Estimated by a model fitted to DFT

tungstenite (WS2) in P63/mmc, #194, La(W)–Ta(W) pair; ML-DFT-HSE06; E_bind (neutral defects, positive means attraction) 0.72 eV
ordered Hf0.5Zr0.5O2 in Pc, #7, B(Zr)–V(Hf) pair, ordered alloy phase; estimated DFT-HSE06; E_bind (B(Zr)^{-1} + V(Hf)^{-4} -> (B(Zr)-V(Hf))^{-5}, positive means attraction) 0.29 eV
rutile GeO2 in P42/mnm, Te on O's site next to interstitial Fe; surrogate DFT-HSE06; E_bind (neutral defects, positive means attraction) 0.4 eV
zinc-blende AlAs in F-43m, #216, interstitial fluorine diffusion, charge state +1; surrogate DFT-r2SCAN; migration barrier 1.37 eV
cubic ZnTe, Se(Te)–V(Te) pair; estimated DFT-HSE06; E_bind (Se(Te)^{0} + V(Te)^{0} -> (Se(Te)-V(Te))^{0}, positive means attraction) 0.23 eV
θ-Al2O3 in C2/m, B on Al's site next to interstitial Be; surrogate DFT-HSE06; E_bind (p-type limit, E_F = E_v, positive means attraction) 0.26 eV
2H-MoS2, Hf(Mo)–Hf(Mo) pair; surrogate DFT-HSE06; E_bind (Hf(Mo)^{-1} + Hf(Mo)^{-1} -> (Hf(Mo)-Hf(Mo))^{-2}, positive means attraction) 0.06 eV
β-Si3N4 in P63/m, #176, Te(N)–Li(i) pair; ML-estimated DFT-HSE06 (remark: shallow levels aren't counted); trap depth E_c − E_t (0/−2) 0.38 eV
β-Ga2O3 in C2/m, #12, Ni(Ga)–Fe(i) pair; estimated DFT-HSE06; E_bind (Ni(Ga)^{-1} + Fe(i)^{0} -> (Ni(Ga)-Fe(i))^{-1}, positive means attraction) 0.34 eV
diamond cubic Si, Li(Si)–Na(i) pair; estimated DFT-HSE06; E_bind (Li(Si)^{-1} + Na(i)^{+1} -> (Li(Si)-Na(i))^{0}, positive means attraction) 0.84 eV
zinc-blende InP in F-43m, #216, Al(In)–P(In) pair; ML-estimated DFT-HSE06; E_bind (n-type limit, E_F = E_c, positive means attraction) 0.11 eV
MgO in Fm-3m, Ti migration by the interstitial mechanism, rock-salt, charge +3; ML-DFT-r2SCAN; migration barrier 1.7 eV
zinc-blende ZnS in F-43m, #216, vacancy-assisted diffusion of substitutional fluorine on sulfur sites, charge state +3; ML-DFT-r2SCAN; migration barrier 1.74 eV
CaF2 in Fm-3m, #225, Br(F)–Nb(Ca) pair; ML-estimated DFT-HSE06; E_bind (Br(F)^{0} + Nb(Ca)^{0} -> (Br(F)-Nb(Ca))^{0}, positive means attraction) 0.93 eV
4H-SiC in P63mc, #186, Au(C)–B(Si) pair; ML-DFT-HSE06; E_bind (n-type limit, E_F = E_c, positive means attraction) -0.19 eV
monoclinic ZrO2 in P21/c, #14, B(Zr)–Re(Zr) pair; ML-DFT-HSE06 (remark: shallow levels aren't counted); trap depth E_c − E_t (−2/−3) 0.25 eV
HfSiO4 in I41/amd, In on Si's site next to P on Hf's site; surrogate DFT-HSE06; E_bind (In(Si)^{-1} + P(Hf)^{-1} -> (In(Si)-P(Hf))^{-2}, positive means attraction) 0.48 eV
diamond-cubic Ge in Fd-3m, In on Ge's site next to O on Ge's site; ML-predicted DFT-HSE06; E_bind (p-type limit, E_F = E_v, positive means attraction) 1.64 eV
wurtzite GaN in P63mc, #186, Ga(i)–Li(i) pair; ML-estimated DFT-HSE06; E_bind (Ga(i)^{+3} + Li(i)^{+1} -> (Ga(i)-Li(i))^{+4}, positive means attraction) -1.02 eV
zinc-blende GaAs, Fe(i)–Fe(i) pair; ML-DFT-HSE06 (remark: shallow levels aren't counted); trap level E_t − E_v (+2/+1) 0.49 eV
bulk 2H-WSe2 in P63/mmc, #194, interstitial phosphorus diffusion, charge state -1; ML-predicted DFT-HSE06; migration barrier 1.21 eV
bixbyite Sc2O3 in Ia-3, #206, interstitial antimony diffusion, charge state +5; estimated DFT-r2SCAN; migration barrier 2.4 eV
rutile TiO2 in P42/mnm, Sb on Ti's site next to interstitial Ni; ML-predicted DFT-HSE06; E_bind (neutral defects, positive means attraction) 0.07 eV
monoclinic HfO2 in P21/c, #14, interstitial nitrogen diffusion, charge state -1; ML-predicted DFT-HSE06; migration barrier 2.04 eV